# Neural-network predictions for materials that may not exist (not simulated directly)

## B4 Lu1 Na3 O9 (P21/m, No. 11)
ML-r²SCAN results
conduction-band effective mass: 0.58 mₑ

## In2 La1 Mg1 Ni1 (P4/nmm, No. 129)
ML-r²SCAN results
estimated Eg: 0.00 eV